Estimates, from a fitted model

compound | ML-estimated refractive index
Ag2H2BrOF: 1.9
Na6GeMoO8: 1.8
CuCaTa2O7 (Pmn2_1, no. 31): 2.2
Li3MnAsCO7: 1.6
Na3Ge2Br8Cl3: 1.8
Nd4Ge3Se13Pd: 3.0
Na5Li2EuF10: 1.3
AlSBr7: 2.1
Cs2RbCeBr6: 1.6
Sr6S5O: 2.1
PbHfSe3 (Pbam): 3.5
RbTi0.8Ge0.2PO5: 1.8
CaZrSi3N2O14: 1.6
Rb6Eu2Sn3Cl22: 1.6
Ca2Sc2MnMo2O12: 2.1
Ba0.04Ca0.96O: 1.8
CsNbN2O6: 1.8
NaAlTiO4 (Imma): 1.9
potassium yttrium sulfate: 1.6
Sr0.9Ca0.1O: 1.9
Zn1.002Te0.388Se0.582Sb0.028: 2.6
Sr(NH3)2Cl2: 1.6
CsHoW2O8: 2.0
TlSeO3F: 1.8
N2H8ZrF6: 1.5
ordered FeSi1.5Sn1.5S6: 2.8
CaGa12O19: 2.0
NaYAs2H2O8: 1.7
ordered Al1.25In0.75O3: 1.9
Sr3Ga2Ge3O12: 1.8
CsMn0.96Co0.04F3: 1.5
TeAs6H30N6O24: 1.6